{"compound": "Ga2Zn2ZrSc", "space_group": "P-3m1", "method": "ML-r2SCAN", "plasma frequency [eV]": 4.0}
{"compound": "SrHfN2", "space_group": "P4/nmm", "system": "neutral Sr vacancy, Sr-rich", "method": "ML-r2SCAN", "formation energy [eV]": 5.5}
{"compound": "amorphous Si71Al25La4 oxide", "method": "ML-r2SCAN", "remark": "a learned potential made the glass", "formation energy [eV/atom]": -3.0}
{"compound": "Hf3Sr2O8", "space_group": "C2/m", "system": "O_i defect, under the most favorable growth conditions for the defect", "method": "ML-r2SCAN with HSE06 band edges", "remark": "further charges may be stable", "formation energy with Fermi level in mid gap [eV]": 1.4}
{"compound": "Ag2Cu6Zn3P18", "space_group": "Cm", "system": "temperature: 300", "method": "ML-r2SCAN", "mean lattice thermal conductivity with one isotope of each element at 300 K by the Boltzmann equation in r2SCAN [W/(m K)]": 1.2}
{"compound": "Ag2GeSeS2", "space_group": "Cmc2_1", "system": "V_Ag^× defect, Ag-rich regime", "method": "ML-r2SCAN+rVV10", "formation energy [eV]": 0.6}
{"compound": "In0.8125Ga0.1875As/Zn0.375Mg0.625Se on AlP0.1875Sb0.8125(110)", "method": "ML-HSE06 with spin–orbit coupling", "remark": "this method failed a lab check", "electron barrier from the first layer into the second [eV]": 0.9}
{"compound": "MnHfSrGe6O17", "space_group": "C2", "method": "ML-r2SCAN", "remark": "without LO-TO splitting", "highest zone-center phonon frequency [cm⁻¹]": 928}
{"compound": "amorphous SiSrHfOxNy (Si:Sr:Hf = 48:43:9, O:N = 50:50)", "method": "ML-r2SCAN", "remark": "a learned potential made the glass", "static dielectric constant": 12}
{"compound": "Al3Ga2SeI9", "space_group": "P3", "system": "(0001)-oriented surface", "method": "ML-r2SCAN", "surface energy [J/m²]": 0.0}
{"compound": "amorphous As28Ge22Se50", "method": "ML-r2SCAN+rVV10", "remark": "a learned potential made the glass", "Young's modulus [GPa]": 20}
{"compound": "AuPdHf", "space_group": "C2/m", "system": "(001)-oriented surface", "method": "ML-r2SCAN", "surface energy [J/m²]": 1.7}